Formula & Space group & System & Method & Remark & Result \\
\hline
HgAl2O4 & I4/mmm, tetragonal & - & ML-r2SCAN+U and HSE06 & - & static dielectric constant 15.0 \\
NbBe2N3 & Cmc2_1, orthorhombic & N_{i} defect & ML-HSE06 & further charges may be stable & acceptor level (0/1-) above Ev 2.10 eV \\